Values estimated by a neural network for materials that may not exist.

We ran ML-r2SCAN meta-GGA on a Zr$_{3}$Tl/a-HfSiO$_{4}$ gate stack, with 7 O/nm² at the interface (remark: a learned potential made the glass) and found that its unrelaxed work of separation is 2.05 J/m². We ran ML-r2SCAN meta-GGA on an Os$_{3}$Hf/a-ZrO$_{2}$ gate stack (remark: a learned potential made the glass) and found that its unrelaxed work of separation is 3.52 J/m². When a Co$_{3}$Tl/a-HfSiO$_{4}$ gate stack is calculated with ML-r2SCAN meta-GGA (remark: a learned potential made the glass), the unrelaxed work of separation is 0.26 J/m². When a largely disordered Hf$_{3}$Be/a-HfSiO$_{4}$ gate stack, with 4.5 O/nm² at the interface is calculated with ML-r2SCAN meta-GGA (remark: a learned potential made the glass), the unrelaxed work of separation is 2.62 J/m². We ran ML-r2SCAN meta-GGA on a HfPb/a-HfO$_{2}$ gate stack (remark: a learned potential made the glass) and found that its unrelaxed work of separation is 1.51 J/m². When HfOs on amorphous SiO2 is calculated with ML-r2SCAN meta-GGA (remark: a learned potential made the glass), the unrelaxed work of separation is 2.54 J/m². When a crystalline Mo$_{3}$TaN$_{4}$/a-Al$_{2}$O$_{3}$ gate stack, with 2 O/nm² at the interface is calculated with ML-r2SCAN meta-GGA (remark: a learned potential made the glass), the unrelaxed work of separation is 2.77 J/m². When a largely disordered Ca/a-SiO$_{2}$ gate stack is calculated with ML-r2SCAN meta-GGA (remark: a learned potential made the glass), the unrelaxed work of separation is 3.53 J/m². We ran ML-r2SCAN meta-GGA on a Nb$_{3}$Ru/a-HfO$_{2}$ gate stack, with 7 O/nm² at the interface (remark: a learned potential made the glass) and found that its unrelaxed work of separation is 3.20 J/m². When a Mn/a-HfSiO$_{4}$ gate stack is calculated with ML-r2SCAN meta-GGA (remark: a learned potential made the glass), the unrelaxed work of separation is 1.64 J/m². When a largely disordered HfW/a-HfO$_{2}$ gate stack is calculated with ML-r2SCAN meta-GGA (remark: a learned potential made the glass), the unrelaxed work of separation is 4.09 J/m². We ran ML-r2SCAN meta-GGA on a RuTc/a-HfO$_{2}$ gate stack (remark: a learned potential made the glass) and found that its unrelaxed work of separation is 2.31 J/m². When crystalline TaAlN2 on amorphous ZrO2 is calculated with ML-r2SCAN meta-GGA (remark: a learned potential made the glass), the unrelaxed work of separation is 2.73 J/m². We ran ML-r2SCAN meta-GGA on largely disordered Tl3Zr on amorphous HfO2 with 7 O/nm² between them (remark: a learned potential made the glass) and found that its unrelaxed work of separation is 3.45 J/m². We ran ML-r2SCAN meta-GGA on a Pb$_{3}$Sn/a-Al$_{2}$O$_{3}$ gate stack (remark: a learned potential made the glass) and found that its unrelaxed work of separation is 0.27 J/m². When a crystalline Be$_{3}$TaN$_{4}$/a-SiO$_{2}$ gate stack is calculated with ML-r2SCAN meta-GGA (remark: a learned potential made the glass), the unrelaxed work of separation is 1.76 J/m².